Machine-learning estimates, not calculations

Calculations on Im-3m Nb(100) on I4/mcm Zr2Ni(211) with ML-r2SCAN+rVV10 yield a separation work of 3.77 J/m2. Calculations on cubic CoSi2(111)/hexagonal ZrNi3(10-10) with ML-r2SCAN+rVV10 yield a separation work of 4.19 J/m2. With ML-r2SCAN+rVV10, we obtain for cubic ScSb(100)/rhombohedral BaTiF6(11-20) (remark: this method failed a lab check: work of separation) a separation work of 0.38 J/m2. Calculations on C2/m TaSb2(20-1) on P-6m2 NbN(10-11) with ML-r2SCAN+rVV10 yield a separation work of 2.56 J/m2. Calculations on cubic Ba3SnO(100)/orthorhombic YGe3(010) with ML-r2SCAN+rVV10 yield a separation work of 1.48 J/m2. Calculations on Fd-3m YPt2(110) on P6/mmm SrAg5(11-21) with ML-r2SCAN+rVV10 yield a separation work of 2.4 J/m2. With ML-r2SCAN+rVV10, we obtain for TiSi2(010) (Fddd)/β-Zr2N2S(0001) (remark: this method failed a lab check: work of separation) a separation work of 1.67 J/m2. With ML-r2SCAN+rVV10, we obtain for monoclinic YNbO4(010)/orthorhombic GaO2H(100) a separation work of 0.44 J/m2. Calculations on hexagonal Ru(0001)/3C-Ag(100) with ML-r2SCAN+rVV10 yield a separation work of 2.95 J/m2. With ML-r2SCAN+rVV10, we obtain for orthorhombic ScSi(010)/FeB-type TiB(101) a separation work of 2.93 J/m2. With ML-r2SCAN+rVV10, we obtain for hexagonal MoTe2(0001)/hexagonal BaAgSb(10-10) a separation work of 0.51 J/m2. Calculations on orthorhombic Pd2B(110)/face-centered cubic Rh(111) with ML-r2SCAN+rVV10 yield a separation work of 3.46 J/m2. Calculations on P4/mmm CuAu(101) on I-4 Ti3Ge(110) with ML-r2SCAN+rVV10 yield a separation work of 2.9 J/m2. With ML-r2SCAN+rVV10, we obtain for body-centered cubic Ta(110)/rhombohedral MgCN2(01-12) (remark: this method failed a lab check: work of separation) a separation work of 1.09 J/m2. Calculations on face-centered cubic Pt(100)/tetragonal Sm2O2Te(101) with ML-r2SCAN+rVV10 (remark: this method failed a lab check: work of separation) yield a separation work of 1.84 J/m2. With ML-r2SCAN+rVV10, we obtain for GdFeO3-type SrRuO3(010)/tetragonal NbPd3(001) a separation work of 4.29 J/m2. Calculations on the Ti(0001)–Nb2O5(100) interface with ML-r2SCAN+rVV10 (remark: this method failed a lab check: a work of adhesion's change between two substrates) yield an ideal work of separation (W_sep) of 4.3 J/m2. With ML-r2SCAN+rVV10, we obtain for the Ir(001)–PtSi(011) interface (remark: this method has passed no lab check, and failed one on pairs that react) an ideal work of separation (W_sep) of 4.39 J/m2. Calculations on tetragonal FePt(100)/cubic VH2(110) with ML-r2SCAN+rVV10 yield a separation work of 3.67 J/m2. With ML-r2SCAN+rVV10, we obtain for the Rh(111)–Ti-terminated Ti2SnC(0001) interface (remark: this method has passed no lab check, and failed one on pairs that react) an ideal work of separation (W_sep) of 5.86 J/m2. With ML-r2SCAN+rVV10, we obtain for cubic LaSb(100)/B1 LaBi(100) a separation work of 1.25 J/m2. Calculations on orthorhombic Ca2Sn(001)/hexagonal AlN(11-20) with ML-r2SCAN+rVV10 yield a separation work of 1.27 J/m2. With ML-r2SCAN+rVV10, we obtain for cubic Si(111)/trigonal Er2O2Se(01-11) a separation work of 1.47 J/m2. Calculations on cubic MgAg(110)/tetragonal SrHCl(001) with ML-r2SCAN+rVV10 (remark: this method failed a lab check: work of separation) yield a separation work of 0.28 J/m2.